Surrogate-model predictions for possibly hypothetical materials (not first-principles results).

ML-r2SCAN run on NaMgSb [R-3], (14-50) surface finished: surface energy = 0.45 J/m2
ML-r2SCAN run on CaIr9Al2 [I41/amd], (001) surface finished: surface energy = 2.09 J/m2
ML-r2SCAN+rVV10 run on hexagonal InP (0001) [P6_3/mmc, #194] finished: surface energy = 0.66 J/m2
ML-r2SCAN run on orthorhombic HfSiO4 (110) [Cmmm, #65] finished: surface energy = 0.93 J/m2
ML-r2SCAN+U run on cubic Ni3ZnO4 (100) [Pm-3m, #221] finished: surface energy = 1.05 J/m2
ML-r2SCAN run on triclinic Ti7ThO16 (011) [P1, #1] finished: surface energy = 0.99 J/m2
ML-r2SCAN+rVV10 run on tetragonal Sn4In8Cd3RuAs16 (001) [I-4m2, #119] finished: surface energy = 0.82 J/m2
ML-r2SCAN+rVV10 run on orthorhombic NbKO2Br2 (011) [Pnma, #62] finished: surface energy = 0.25 J/m2
ML-r2SCAN run on rhombohedral Cd2Ca3O5 (10-14) [R-3m, #166] finished: surface energy = 0.81 J/m2
ML-r2SCAN+rVV10 run on orthorhombic Cd5Te4S (010) [Imm2, #44] finished: surface energy = 0.37 J/m2
ML-r2SCAN+rVV10 run on tetragonal GaVZr (001) [I4/mmm, #139] finished: surface energy = 1.76 J/m2
ML-r2SCAN run on FeMn2BeSi2 [Cmmm], (131) surface finished: surface energy = 1.80 J/m2
ML-r2SCAN run on cubic SnCoNd (100) [P2_13, #198] finished: surface energy = 1.08 J/m2
ML-PBEsol run on orthorhombic V2Cd2SbPd13 (021) [Pnma, #62] finished: surface energy = 1.66 J/m2
ML-r2SCAN+rVV10 run on monoclinic MgGe2O5 (110) [C2/c, #15] finished: surface energy = 1.32 J/m2
ML-r2SCAN+rVV10 run on rhombohedral CaSrAsI (0001) [R3m, #160] finished: surface energy = 0.45 J/m2
ML-LDA run on hexagonal CuTa3C2 (0001) [P6_3/mmc, #194] finished: surface energy = 2.51 J/m2
ML-r2SCAN run on monoclinic LaAs3O9 (20-3) [P2_1/m, #11] finished: surface energy = 0.59 J/m2
ML-r2SCAN run on rhombohedral Y7Lu8N6 (0001) [R-3m, #166] finished: surface energy = 1.10 J/m2
ML-r2SCAN run on orthorhombic Sn4InSr (110) [Cmmm, #65] finished: surface energy = 0.40 J/m2
ML-r2SCAN run on orthorhombic Mg4CdO5 (510) [Cmc2_1, #36] finished: surface energy = 1.39 J/m2
ML-r2SCAN+rVV10 run on tetragonal Bi2YO4Cl (102) [P4/mmm, #123] finished: surface energy = 0.80 J/m2
ML-r2SCAN run on orthorhombic AlSc (110) [Pnma, #62] finished: surface energy = 1.44 J/m2
ML-r2SCAN run on trigonal PdMn2Zn3 (10-12) [P-3m1, #164] finished: surface energy = 1.32 J/m2
ML-r2SCAN run on rhombohedral Fe2Pd2O7 (11-20) [R-3, #148] finished: surface energy = 1.42 J/m2
ML-r2SCAN run on monoclinic HfSc2YN4 (12-2) [P2/m, #10] finished: surface energy = 1.39 J/m2
ML-r2SCAN run on HfNbInC [I-4m2], (001) surface finished: surface energy = 1.51 J/m2
ML-r2SCAN run on triclinic Ti3Hf4K6Tl6S18 (010) [P-1, #2] finished: surface energy = 0.23 J/m2
ML-r2SCAN run on tetragonal Rh5LaSrAs2 (103) [P4/mmm, #123] finished: surface energy = 1.14 J/m2
ML-r2SCAN run on monoclinic Ca3Sr8 (001) [C2/m, #12] finished: surface energy = 0.38 J/m2
ML-r2SCAN+rVV10 run on monoclinic NpScTl2Se4 (110) [P2/m, #10] finished: surface energy = 0.52 J/m2
ML-r2SCAN run on rhombohedral TiScLaSrO6 (10-11) [R3, #146] finished: surface energy = 1.38 J/m2